Estimates from a network trained on simulations.

As6O24ReTi3 (space group R3, No. 146) by ML-HSE06 hybrid DFT → predicted minimum vertical gap between the valence and conduction bands 1.9 eV
strontium calcium scandium nitride (Sr6Ca9Sc10N20) (space group P212121, No. 19) by ML-HSE06 hybrid DFT → predicted minimum vertical gap between the valence and conduction bands 2.5 eV
sodium scandium chloride (NaScCl4) (space group Pbcn, No. 60) by ML-r2SCAN meta-GGA → predicted minimum vertical gap between the valence and conduction bands 4.2 eV
AlCu2GaMg2O7 (space group P-1, No. 2) by ML-r²SCAN+U → predicted minimum vertical gap between the valence and conduction bands 1.8 eV
Ga4Pb4S12Si (space group P-421c, No. 114) by ML-r2SCAN meta-GGA → predicted minimum vertical gap between the valence and conduction bands 2.7 eV
calcium platinum tungsten oxide (Ca2PtWO6) (space group P21/m, No. 11) by ML-r²SCAN+U → predicted minimum vertical gap between the valence and conduction bands 1.3 eV
CuH15AuC10O7 (space group P21/c, No. 14) by ML-r²SCAN+rVV10 → predicted minimum vertical gap between the valence and conduction bands 1.9 eV
thallium indium gallium iodide (TlInGa2I4) (space group P2/m, No. 10) by ML-HSE06 hybrid DFT → predicted minimum vertical gap between the valence and conduction bands 1.7 eV
lanthanum nickel chromium oxide (La3NiCr4O16) (space group P1, No. 1) by ML-r²SCAN+U → predicted minimum vertical gap between the valence and conduction bands 0.5 eV
Br8Co2CsSeTl4 (space group P3, No. 143) by ML-r²SCAN+rVV10 → predicted minimum vertical gap between the valence and conduction bands 1.5 eV
NiMoO3(WO3) (space group P-1) by ML-HSE06 hybrid DFT → predicted minimum vertical gap between the valence and conduction bands 1.9 eV
niobium magnesium fluoride (NbMgF7) (space group P21/c, No. 14) by ML-r²SCAN+U+rVV10 → predicted minimum vertical gap between the valence and conduction bands 5.7 eV
cobalt hafnium titanium oxide (Co2HfTiO6) (space group Pba2, No. 32) by ML-r²SCAN+U+rVV10 → predicted minimum vertical gap between the valence and conduction bands 2.6 eV
Ba2MnGe2OS6 (space group P-421m) by ML-r2SCAN meta-GGA → predicted minimum vertical gap between the valence and conduction bands 2.2 eV
mercury calcium bromide (HgCaBr4) (space group P-4m2, No. 115) by ML-r²SCAN+rVV10 → predicted minimum vertical gap between the valence and conduction bands 2.4 eV
FrNaTiO3 (space group Cmcm) by ML-r2SCAN meta-GGA → predicted minimum vertical gap between the valence and conduction bands 4.0 eV
CuTlVO4 (space group P63) by ML-r2SCAN meta-GGA → predicted minimum vertical gap between the valence and conduction bands 1.5 eV
Tm6RhBr10 (space group P-1) by ML-HSE06 hybrid DFT (remark: 4f levels left out) → predicted minimum vertical gap between the valence and conduction bands 0.6 eV
magnesium zirconium sulfide (MgZrS3) (space group C2/m, No. 12) by ML-r²SCAN+rVV10 → predicted minimum vertical gap between the valence and conduction bands 1.6 eV
AgInP4O12 (space group Pbcn) by ML-HSE06 hybrid DFT → predicted minimum vertical gap between the valence and conduction bands 5.0 eV
GaH10N4 (space group P-1, No. 2) by ML-r²SCAN+rVV10 → predicted minimum vertical gap between the valence and conduction bands 4.1 eV
H2RhC6F2 (space group P-1, No. 2) by ML-HSE06 hybrid DFT → predicted minimum vertical gap between the valence and conduction bands 1.8 eV
C7H12AgBrN2O7W (space group P-1, No. 2) by ML-r²SCAN+rVV10 → predicted minimum vertical gap between the valence and conduction bands 2.6 eV
Sr2SnSeS4 (space group Cm) by ML-HSE06 hybrid DFT → predicted minimum vertical gap between the valence and conduction bands 2.2 eV
Li4Mg12MnO16 (space group I-43m) by ML-r2SCAN meta-GGA → predicted minimum vertical gap between the valence and conduction bands 3.0 eV
K2Se2 (space group P63/mmc) by ML-GW (G0W0 from r²SCAN) → predicted minimum vertical gap between the valence and conduction bands 2.7 eV
CsNbF6 (cesium hexafluoroniobate) (space group Pc, No. 7) by ML-r2SCAN meta-GGA → predicted minimum vertical gap between the valence and conduction bands 6.0 eV
Rb3AlS3 (space group C2/m) by ML-r²SCAN+rVV10 → predicted minimum vertical gap between the valence and conduction bands 3.4 eV
GeNNbS3 (space group Ima2, No. 46) by ML-HSE06 hybrid DFT → predicted minimum vertical gap between the valence and conduction bands 1.2 eV
Ra3CrPu2O9 (space group Fmm2) by ML-HSE06 hybrid DFT → predicted minimum vertical gap between the valence and conduction bands 2.5 eV
Ba2BF7 (space group P-1) by ML-r2SCAN meta-GGA → predicted minimum vertical gap between the valence and conduction bands 7.8 eV
C15H17Br2TaO (space group Cc) by ML-r²SCAN+rVV10 → predicted minimum vertical gap between the valence and conduction bands 2.5 eV